Output of a DFT surrogate for materials that may not exist (not simulated directly):

formula & space group & theory & wavenumber of the most intense infrared band [1/cm] \\
\hline
Rb$_4$CaZn$_3$F$_{12}$ & Im$\bar{3}$m & ML-DFT-r2SCAN & 305 \\